Task: estimate the ML-r2SCAN+rVV10 result for a-P–Te–Se (4 at.% P, 25 at.% Te and 71 at.% Se) (remark: a learned potential made the glass).
Answer: mass density ρ_m 4.63 g/cm³

Q: What does ML-r2SCAN+rVV10 give for a-SnAlSiOx (Sn:Al:Si = 58:34:8) (remark: a learned potential made the glass)?
A: The mass density ρ_m is 5.35 g/cm³.

Task: estimate the ML-r2SCAN+rVV10 result for amorphous Ge22Sb8As5Se65 (remark: a learned potential made the glass).
Answer: mass density ρ_m 4.36 g/cm³

Task: estimate the ML-r2SCAN result for Fe–Nb–Zr–P metallic glass (61 at.% Fe, 14 at.% Nb, 11 at.% Zr and 14 at.% P) (remark: a learned potential made the glass).
Answer: mass density ρ_m 7.34 g/cm³

Q: What does ML-r2SCAN+rVV10 give for amorphous silicon strontium tungsten oxide (Sr/(Si+Sr+W) = 0.13, W/(Si+Sr+W) = 0.1) (remark: a learned potential made the glass)?
A: The mass density ρ_m is 3.05 g/cm³.

Q: What does ML-r2SCAN give for Mn–Nb–Co–Ti metallic glass (51 at.% Mn, 24 at.% Nb, 17 at.% Co and 8 at.% Ti) (remark: a learned potential made the glass)?
A: The mass density ρ_m is 7.13 g/cm³.

Q: What does ML-r2SCAN+rVV10 give for a-Te–Se (42 at.% Te and 58 at.% Se) (remark: a learned potential made the glass)?
A: The mass density ρ_m is 5.02 g/cm³.

Task: estimate the ML-r2SCAN result for Ni–La metallic glass (84 at.% Ni and 16 at.% La) (remark: a learned potential made the glass).
Answer: mass density ρ_m 8.35 g/cm³